Within ML-r²SCAN, MnThTe3 (space group Cmcm) is found to have a vibrational free energy (200 K) of -19.3 meV/atom.

Within ML-r2SCAN+rVV10, DyAsS4 (space group P-1) is found to have a vibrational free energy (200 K) of 18.4 meV/atom.

Within ML-r²SCAN, AlFe2Si2 (space group Pbcm) is found to have a vibrational free energy (200 K) of 45.6 meV/atom.

Ra2CuSi2O7 (space group P-42_1m) was studied in ML-r²SCAN, where its vibrational free energy (200 K) equals 56.9 meV/atom.

Sr(PF6)F (space group P-1) was studied in ML-r²SCAN, where its vibrational free energy (200 K) equals 54.5 meV/atom.

Within ML-r²SCAN, Hg3BiS4Br (space group P63mc) is found to have a vibrational free energy (200 K) of -13.8 meV/atom.

Within ML-r²SCAN, Sc11Sn10 (space group I4/mmm) is found to have a vibrational free energy (200 K) of 0.3 meV/atom.

Within ML-r2SCAN+rVV10, ordered Mg4Bi2Se3.5S3.5 (space group Pm) is found to have a vibrational free energy (200 K) of 7.8 meV/atom.

BaAsP4 (space group P2_1/m) was studied in ML-r²SCAN, where its vibrational free energy (200 K) equals 19.8 meV/atom.

K3MoS3(PS4) (space group C2/m) was studied in ML-r²SCAN, where its vibrational free energy (200 K) equals 14.5 meV/atom.

KAl11O16F2 (space group R-3m) was studied in ML-r2SCAN+rVV10, where its vibrational free energy (200 K) equals 83.3 meV/atom.

Within ML-r²SCAN, Mg2GaVO6 (space group R3) is found to have a vibrational free energy (200 K) of 66.6 meV/atom.

Within ML-r2SCAN+rVV10, Na2Li2CdI3Br3 (space group Pmmn) is found to have a vibrational free energy (200 K) of -17.0 meV/atom.

Sn2GeAs4 (space group I-42m) was studied in ML-r2SCAN+rVV10, where its vibrational free energy (200 K) equals -0.7 meV/atom.

MgBiS (space group P2_1/c) was studied in ML-r²SCAN, where its vibrational free energy (200 K) equals 2.1 meV/atom.

C8H20Cu3N2O14As4 (space group P-1) was studied in ML-r2SCAN+rVV10, where its vibrational free energy (200 K) equals 176.8 meV/atom.